Rough figures, taken from calculations and perturbed at random

## monoclinic HfO2, Ti on Hf's site next to interstitial H
approximate HSE06 results
E(-2/-3) − E_VBM: 4.98 eV